Estimates for ideal, clean interfaces

## Zr3Ge(100) (P42/n)/BaO(100) (Fm-3m)
ML-estimated r²SCAN+rVV10 results
remark: this method failed a lab check: work of separation
W_sep: 1.75 J/m²

## Hf2Si(211) (I4/mcm)/Pt3Te4(0001) (R-3m)
ML-estimated r²SCAN+rVV10 results
W_sep: 1.73 J/m²

## P6/mmm NbAu2(10-10) on P63/mmc Mg(10-10)
ML-estimated r²SCAN+rVV10 results
W_sep: 2.7 J/m²

## Ta2C(0001) (P-3m1)/SrMg2Sb2(0001) (P-3m1)
ML-estimated r²SCAN+rVV10 results
remark: this method failed a lab check: work of separation
W_sep: 2.06 J/m²

## Pb(001)/HfO2(001) (baddeleyite type)
ML-estimated r²SCAN+rVV10 results
remark: this method failed a lab check: a work of adhesion's change between two substrates
W_sep: 0.53 J/m²

## TiSi2(010) (Cmcm)/RuGe(110) (P213)
ML-estimated r²SCAN+rVV10 results
remark: this method failed a lab check: work of separation
W_sep: 3.08 J/m²

## P21/c Pt5Se4(001) on P63/mmc La(0001)
ML-estimated r²SCAN+rVV10 results
W_sep: 2.74 J/m²

## Bi(01-15) (R-3m)/NiF2(100) (P42/mnm)
ML-estimated r²SCAN+rVV10 results
remark: this method failed a lab check: work of separation
W_sep: 0.36 J/m²

## LiTl(110) (Pm-3m)/W2C(111) (Pbcn)
ML-estimated r²SCAN+rVV10 results
W_sep: 2.44 J/m²

## Pnma CoB(110) on Pm-3m NbO(100)
ML-estimated r²SCAN+rVV10 results
W_sep: 4.59 J/m²

## NiMnSb(110) (F-43m)/Sb2Te2Se(0001) (R-3m)
ML-estimated r²SCAN+rVV10 results
remark: this method failed a lab check: work of separation
W_sep: 0.72 J/m²

## Pt(110) (Fm-3m)/Ga2Se3(010) (Cc)
ML-estimated r²SCAN+rVV10 results
remark: this method failed a lab check: work of separation
W_sep: 2.21 J/m²

## Pnma Nb2C(100) on Fm-3m TaN(100)
ML-estimated r²SCAN+rVV10 results
W_sep: 3.6 J/m²

## ScAl3(111) (Pm-3m)/BaCu2O2(100) (I41/amd)
ML-estimated r²SCAN+rVV10 results
remark: this method failed a lab check: work of separation
W_sep: 1.61 J/m²

## TaB2(10-12) (P6/mmm)/La2O2Te(103) (I4/mmm)
ML-estimated r²SCAN+rVV10 results
remark: this method failed a lab check: work of separation
W_sep: 1.64 J/m²

## ThRh3(110) (Pm-3m)/CaSnO3(01-12) (R-3)
ML-estimated r²SCAN+rVV10 results
remark: this method failed a lab check: work of separation
W_sep: 2.27 J/m²

## PdS(110) (P42/m)/Ar(100) (Fm-3m)
ML-estimated r²SCAN+rVV10 results
W_sep: 0.14 J/m²

## Mo(110) on V2C(110) (ζ-Fe2N structure)
ML-estimated r²SCAN+rVV10 results
remark: this method has passed no lab check, and failed one on pairs that react
W_sep: 4.66 J/m²

## P63/mmc Re(10-10) on Fm-3m AcH2(110)
ML-estimated r²SCAN+rVV10 results
W_sep: 1.91 J/m²

## Al(111) (Fm-3m)/Al2O3(11-23) (R-3c)
ML-estimated r²SCAN+rVV10 results
remark: this method failed a lab check: work of separation
W_sep: 1.47 J/m²

## ZnSe2(100) (Pa-3)/CuInTe2(001) (I-42d)
ML-estimated r²SCAN+rVV10 results
W_sep: 0.94 J/m²

## Fd-3m NdPt2(110) on Pm-3m K3OI(100)
ML-estimated r²SCAN+rVV10 results
remark: this method failed a lab check: work of separation
W_sep: 1.52 J/m²

## Pm-3m LiTl(110) on P4/mmm NbIr(110)
ML-estimated r²SCAN+rVV10 results
W_sep: 2.41 J/m²

## Lu2Si2O7(110) (C2/m)/BP(110) (F-43m)
ML-estimated r²SCAN+rVV10 results
W_sep: 0.78 J/m²